Approximate values from a learned model (not calculations):

Task: estimate the ML-r²SCAN+rVV10 result for monoclinic WSeO6 (No. 14).
Answer: enthalpy of formation -1.4 eV atom⁻¹